Approximate values from a learned model for materials that may not exist (not simulated directly).

La–N glass (47 at.% La and 53 at.% N, 2.537 g/cm3); ML-DFT (r2SCAN) (remark: a learned potential made the glass); ε(0): 21.2
AlCd2Cs2InTe6 (C2/c), at T = 300 K; ML-r2SCAN+rVV10; isotope-pure lattice thermal conductivity (LTC): 0.273 W m-1 K-1
2L-ScSe; ML-r2SCAN+rVV10 (remark: this method failed a lab check); W_sep: 0.391 J/m²
(10-10) Si3Ti7 surface (P63mc); ML-DFT (r2SCAN); H adsorption energy (r2SCAN): -1.42 eV
BiKO4Pd2 (P4/nmm); ML-DFT (r2SCAN); static dielectric constant: 11.6
(001) Ga2O4Zn surface (P4122), from the bulk band edges; ML-hybrid DFT (HSE06); ionization potential (IP): 7.46 eV
CoCuF5 (C2/c); ML-r2SCAN+U; enthalpy of formation: -1.98 eV atom⁻¹
(100) LiMnTe2 surface (Pnnm); ML-DFT (r2SCAN); workfunction: 5.07 eV